compound; system; theory; remark; result
interface between Au(001) and AlF₃(101̄0) (rhombohedral trifluoride structure); -; ML-r2SCAN+rVV10 with HSE06 band edges; -; n-SBH 2.76 eV
C2/m As2Te3(100) on Pnma ThS2(100); -; ML-r2SCAN+rVV10 with HSE06 band edges; -; valence band offset E_v(film) − E_v(substrate) 1.40 eV
fcc scandium; dilute solid solution of gallium; ML-r2SCAN; -; enthalpy of solution from the pure element -1.29 eV
BiAl0.5Sc0.5O3/SrSn0.75Ti0.25O3 on BiAl0.5Sc0.5O3(001); -; an ML model of a dielectric-dependent hybrid+SOC; this method failed a lab check; conduction band offset E_c(second layer) − E_c(first layer) 0.72 eV